Machine-learning estimates for possibly hypothetical materials (not calculations)

We ran ML-r²SCAN on a (20-21) slab of Hf3SnC2 (hafnium tin carbide) (space group P63/mmc) and found that its surface energy is 2.01 J/m2. We ran ML-r²SCAN on a (10-1) slab of CuAl3O5 (copper aluminum oxide) (space group P21/m) (from the bulk band edges) and found that its VBM depth below vacuum is 4.95 eV. When matlockite-type BaHCl (101) deposited on cubic Si (100) is calculated with ML-r2SCAN+rVV10 with HSE06 band edges, the valence band offset of BaHCl with respect to Si is -2.52 eV. When ZrTi4C5 (space group R-3m) is calculated with ML-r²SCAN, the G-modulus is 182 GPa. When NbInS2 (niobium indium sulfide) (space group P42/m) is calculated with ML-HSE06+D3, the predicted VBM–CBM gap is 0.00 eV. When bilayer HfCl2 is calculated with ML-r2SCAN+rVV10 (remark: this method failed a lab check), the work of separation is 0.256 J/m2. When the (130) surface of HfZr2Si (space group P42/n) is calculated with ML-r²SCAN, the work function Φ is 3.63 eV. We ran ML-r2SCAN+rVV10 on the PbF4 bilayer (remark: this method failed a lab check) and found that its work of separation is 0.437 J/m2. When a (116) slab of Ti2HfW2 intermetallic (space group I4/mmm) is calculated with ML-r²SCAN, the surface energy is 2.40 J/m2. We ran ML-r2SCAN+U on Rb4Ni3F10 (rubidium nickel fluoride) (space group R3) (remark: without LO-TO splitting) and found that its highest optical phonon frequency at Γ is 470 1/cm. When the junction between Ge and Ga0.5625Al0.4375As, coherently strained to (001)-oriented GaAs is calculated with ML-HSE06 + SOC (remark: this method failed a lab check), the valence band offset of Ge with respect to Al0.4375Ga0.5625As is 0.85 eV. We ran ML-r²SCAN on Ti4SiC2(011) (space group Cmcm) and found that its surface energy is 2.34 J/m2. We ran ML-PBEsol + SOC on Zr4AlC2 (zirconium aluminum carbide) (space group Cmcm) and found that its ρ(300 K) is 39.5 μΩ-cm. We ran ML-r²SCAN on Cd2TiSnO6 (cadmium titanium tin oxide) (space group P21/c) and found that its G-modulus is 88 GPa. We ran ML-r2SCAN+rVV10 on Cd2BaTe2Se (space group Cmc21) (at a temperature of 300 K) and found that its lattice thermal conductivity κ_pure of isotopically pure material is 0.85 W/(m K). We ran ML-r2SCAN+rVV10 on Te2H3C4SN3O2 (space group P-1) and found that its predicted VBM–CBM gap is 1.23 eV.